Estimated by a model fitted to DFT

Crystal	Method	Remark	Interfacial work of separation [J/m^2]
hexagonal Ti₂GaC(0001)/triclinic HfZrO₄(001) [baddeleyite (001)] stack	ML-estimated r2SCAN+rVV10	this method failed a lab check: work of separation	3.2
cubic CaS(100)/orthorhombic K₂PtS₂(001) stack	ML-estimated r2SCAN+rVV10	-	0.3
I4/mmm Th2N2Te(101) on P-3m1 La2O3(0001)	ML-estimated r2SCAN+rVV10	-	0.9
monoclinic NbAs₂(001)/tetragonal La₂O₂Te(101) stack	ML-estimated r2SCAN+rVV10	this method failed a lab check: work of separation	0.9